Machine-learning estimates for known or invented materials:

Compound; Symmetry; System; Theory; Result
Rb₄Hg₃Zn₃Ge₂Se₁₂; C2/c; temperature: 300; ML-r2SCAN; lattice contribution to the thermal conductivity at 300 K (directional average, single isotope per element, r2SCAN + BTE) 0.32 W/(m K)
AgZn₂BTe₄; I-42m; 300 K; ML-r²SCAN+rVV10; lattice thermal conductivity κ_pure of isotopically pure material 4 W/(m K)
PbFCl-type barium hydride bromide; -; 300 K; ML-r²SCAN+rVV10; lattice thermal conductivity κ_pure of isotopically pure material 3 W/(m K)
Na₂ZrSnTe₄; P2/c; 300 K; ML-r²SCAN+rVV10; lattice thermal conductivity κ_pure of isotopically pure material 0.9 W/(m K)
Mg₅SrO₆; C2/m; 300 K; ML-r²SCAN+U; lattice thermal conductivity κ_pure of isotopically pure material 4 W/(m K)
KMgBO₃; R3; 300 K; ML-r2SCAN; lattice thermal conductivity κ_pure of isotopically pure material 2.9 W/(m K)
Ac₂BiRhO₈; P-1; 300 K; ML-r2SCAN; lattice thermal conductivity κ_pure of isotopically pure material 6 W/(m K)
Cs₆Sn₃Po₃WSe₈; P-42m; 300 K; ML-r²SCAN+rVV10; lattice thermal conductivity κ_pure of isotopically pure material 0.28 W/(m K)
copper zinc silicon selenide (Cu₂ZnSiSe₄); I-4; -; ML-r²SCAN+rVV10; lattice contribution to the thermal conductivity at 300 K (directional average, single isotope per element, r2SCAN + BTE) 5 W/(m K)
Ag₃F₈; P2₁/c; 300 K; ML-r2SCAN; lattice thermal conductivity κ_pure of isotopically pure material 1.4 W/(m K)
MgV₂Ga₂O₉; P422; 300 K; ML-r2SCAN; lattice thermal conductivity κ_pure of isotopically pure material 5 W/(m K)
RaZn2N2; P-3m1; at 300 K; ML-r2SCAN; lattice thermal conductivity κ_pure of isotopically pure material 4 W/(m K)
ZnInAl3Sb4Se; R3m; temperature: 300; ML-r2SCAN; lattice contribution to the thermal conductivity at 300 K (directional average, single isotope per element, r2SCAN + BTE) 11 W/(m K)
VMnSbO₆; P-31c; 300 K; ML-r²SCAN+U; lattice thermal conductivity κ_pure of isotopically pure material 5 W/(m K)
Ba₂SrTe₃; Fddd; 300 K; ML-r2SCAN; lattice thermal conductivity κ_pure of isotopically pure material 4 W/(m K)
Mg₃SiO; Pnma; -; ML-r²SCAN+rVV10; lattice contribution to the thermal conductivity at 300 K (directional average, single isotope per element, r2SCAN + BTE) 4 W/(m K)
KIrSiS₄; Imma; 300 K; ML-r2SCAN; lattice thermal conductivity κ_pure of isotopically pure material 6 W/(m K)
SrHgSiSe₄; Ama2; 300 K; ML-r²SCAN+rVV10; lattice thermal conductivity κ_pure of isotopically pure material 0.7 W/(m K)
CaNdCoO4; I4mm; at 300 K; ML-r²SCAN+U; lattice thermal conductivity κ_pure of isotopically pure material 7 W/(m K)
ZnGa2SiN4; I-42m; -; ML-r2SCAN; lattice contribution to the thermal conductivity at 300 K (directional average, single isotope per element, r2SCAN + BTE) 85 W/(m K)
C₃₄H₂₀CaO₈; P-1; 300 K; ML-r2SCAN; lattice thermal conductivity κ_pure of isotopically pure material 1.7 W/(m K)
Ba₅PuCu₄F₂₁; P-1; 300 K; ML-r2SCAN; lattice thermal conductivity κ_pure of isotopically pure material 1.0 W/(m K)
Gd₂Ni₂O₅; Pbam; 300 K; ML-r²SCAN+U; lattice thermal conductivity κ_pure of isotopically pure material 4 W/(m K)
Ba6ZrO8; Fm-3m; at 300 K; ML-r2SCAN; lattice thermal conductivity κ_pure of isotopically pure material 1.8 W/(m K)